amorphous Se-Zr-S (14 at.% Zr and 4 at.% S, balance Se) by ML-r²SCAN+rVV10 (remark: a learned potential made the glass) -> Young's modulus of elasticity 17 GPa
orthorhombic GeTa (space group Cmmm, #65) by ML-DFT (r2SCAN) -> free-carrier plasma frequency 4.3 eV
InₓGa₁₋ₓSb (x = 0.25)/AlAs₁₋ₓSbₓ (x = 0.625) interface on InP(110) by ML-HSE06 + spin-orbit coupling (remark: this method failed a lab check) -> ΔEc (AlAs₀.₃₇₅Sb₀.₆₂₅ relative to In₀.₂₅Ga₀.₇₅Sb) 0.2 eV
rhombohedral O₁₀Ti₂UY₂ (space group R3̄m, #166), (0001) surface plane by an ML model of the study of adsorption in HSE06+D4 (starting from r²SCAN's structures) -> energy of adsorption of fluorine from D4-corrected HSE06 2.0 eV